Surrogate-model predictions

Task: estimate the ML-predicted r2SCAN+rVV10 result for HfTe2(0001) [P-3m1] deposited on Bi(01-15) [R-3m].
Answer: ideal work of separation (W_sep) 0.28 J/m^2

Task: estimate the ML-predicted r2SCAN+rVV10 result for P-31m Ta2N(0001) on P63/mmc Ti(0001).
Answer: ideal work of separation (W_sep) 5.81 J/m^2

Task: estimate the ML-predicted r2SCAN+rVV10 result for Dy(10-10) [P6_3/mmc] deposited on SrO(100) [Fm-3m] (remark: this method failed a lab check: work of separation).
Answer: ideal work of separation (W_sep) 1.23 J/m^2

Q: What does ML-predicted r2SCAN+rVV10 give for Pt5Se4(001) [P2_1/c] deposited on HfH2(112) [I4/mmm]?
A: The ideal work of separation (W_sep) is 2.16 J/m^2.

Task: estimate the ML-predicted r2SCAN+rVV10 result for Bi2Ir2O7(100) [Fd-3m] deposited on TaN(100) [Fm-3m].
Answer: ideal work of separation (W_sep) 2.16 J/m^2

Task: estimate the ML-predicted r2SCAN+rVV10 result for BAsO4(100) [I-4] deposited on PtS(001) [P4_2/mmc].
Answer: ideal work of separation (W_sep) 0.52 J/m^2

Q: What does ML-predicted r2SCAN+rVV10 give for R3m GeTe(11-20) on P42/mnm ZnF2(101)?
A: The ideal work of separation (W_sep) is 0.4 J/m^2.

Task: estimate the ML-predicted r2SCAN+rVV10 result for P4/mmm MnIr(101) on Pm-3m TmTl(111).
Answer: ideal work of separation (W_sep) 2.94 J/m^2

Q: What does ML-predicted r2SCAN+rVV10 give for TiAl(101) [P4/mmm] deposited on BP(111)A [F-43m] (remark: this method failed a lab check: work of separation)?
A: The ideal work of separation (W_sep) is 3.22 J/m^2.

Task: estimate the ML-predicted r2SCAN+rVV10 result for ZrGe(001) [Pnma] deposited on Cu3Au(110) [Pm-3m].
Answer: ideal work of separation (W_sep) 2.56 J/m^2

Q: What does ML-predicted r2SCAN+rVV10 give for P63/mmc Hf3Al3C5(0001) on Fd-3m MgAl2O4(111) (remark: this method failed a lab check: work of separation)?
A: The ideal work of separation (W_sep) is 2.55 J/m^2.

Q: What does ML-predicted r2SCAN+rVV10 give for Hf3Si2(110) [P4/mbm] deposited on PtCoO2(0001) [R-3m]?
A: The ideal work of separation (W_sep) is 7.34 J/m^2.

Task: estimate the ML-predicted r2SCAN+rVV10 result for Pm-3m RuAl(100) on F-43m CdSe(100) (remark: this method failed a lab check: work of separation).
Answer: ideal work of separation (W_sep) 2.78 J/m^2

Task: estimate the ML-predicted r2SCAN+rVV10 result for Pd3S(111) [Cmcm] deposited on ThP(100) [Fm-3m].
Answer: ideal work of separation (W_sep) 2.75 J/m^2

Q: What does ML-predicted r2SCAN+rVV10 give for Sr(001) on B-ended VB2(0001) (remark: this method has passed no lab check, and failed one on pairs that react)?
A: The separation work is 2.61 J/m^2.

Q: What does ML-predicted r2SCAN+rVV10 give for YIr2(111) [Fd-3m] deposited on HfTe2(0001) [P-3m1]?
A: The ideal work of separation (W_sep) is 1.72 J/m^2.

Task: estimate the ML-predicted r2SCAN+rVV10 result for IrO2(110) [P4_2/mnm] deposited on SiC(100) [F-43m] (remark: this method failed a lab check: work of separation).
Answer: ideal work of separation (W_sep) 4.25 J/m^2

Task: estimate the ML-predicted r2SCAN+rVV10 result for Al3Sc(111) on SrVO3(110) (remark: this method has passed no lab check, and failed one on pairs that react).
Answer: separation work 1.64 J/m^2

Q: What does ML-predicted r2SCAN+rVV10 give for Ir(111) [Fm-3m] deposited on NdPt2(100) [Fd-3m]?
A: The ideal work of separation (W_sep) is 3.77 J/m^2.

Task: estimate the ML-predicted r2SCAN+rVV10 result for Fd-3m ZrMo2(111) on P-6m2 MoC(10-10).
Answer: ideal work of separation (W_sep) 5.61 J/m^2

Q: What does ML-predicted r2SCAN+rVV10 give for Ga4GeO8(001) [C2/m] deposited on PbZrO3(001) [Pbam]?
A: The ideal work of separation (W_sep) is 1.77 J/m^2.

Task: estimate the ML-predicted r2SCAN+rVV10 result for P63/mcm Zr5Al3C(10-10) on C2/m Pt3Si(10-1).
Answer: ideal work of separation (W_sep) 4.38 J/m^2

Q: What does ML-predicted r2SCAN+rVV10 give for PtSb(10-10) [P6_3/mmc] deposited on NaCl(100) [Fm-3m] (remark: this method failed a lab check: work of separation)?
A: The ideal work of separation (W_sep) is 0.23 J/m^2.

Task: estimate the ML-predicted r2SCAN+rVV10 result for BaAg5(0001) [P6/mmm] deposited on MgBe2N2(0001) [P-3m1] (remark: this method failed a lab check: work of separation).
Answer: ideal work of separation (W_sep) 0.93 J/m^2

Q: What does ML-predicted r2SCAN+rVV10 give for Sr2Sn(001) [Pnma] deposited on MnTiO3(01-12) [R-3]?
A: The ideal work of separation (W_sep) is 1.18 J/m^2.

Task: estimate the ML-predicted r2SCAN+rVV10 result for Cmcm Sr2Ta2O7(010) on C2/m Ga2O3(100).
Answer: ideal work of separation (W_sep) 0.85 J/m^2

Q: What does ML-predicted r2SCAN+rVV10 give for WC(10-10) [P-6m2] deposited on ZrGe(001) [Pnma]?
A: The ideal work of separation (W_sep) is 2.85 J/m^2.

Task: estimate the ML-predicted r2SCAN+rVV10 result for ScNiSb(110) [F-43m] deposited on ThOTe(001) [P4/nmm].
Answer: ideal work of separation (W_sep) 0.92 J/m^2

Task: estimate the ML-predicted r2SCAN+rVV10 result for YPd3(100) [Pm-3m] deposited on FeSe2(101) [Pnnm] (remark: this method failed a lab check: work of separation).
Answer: ideal work of separation (W_sep) 2.34 J/m^2

Task: estimate the ML-predicted r2SCAN+rVV10 result for Os(0001) on IrSi(011) (MnP structure) (remark: this method has passed no lab check, and failed one on pairs that react).
Answer: separation work 4.08 J/m^2

Task: estimate the ML-predicted r2SCAN+rVV10 result for P-6m2 WN(10-10) on Fm-3m Co2FeAl(110).
Answer: ideal work of separation (W_sep) 2.78 J/m^2

Q: What does ML-predicted r2SCAN+rVV10 give for Na2Se(111) [Fm-3m] deposited on Ba2SnO4(001) [I4/mmm]?
A: The ideal work of separation (W_sep) is 0.63 J/m^2.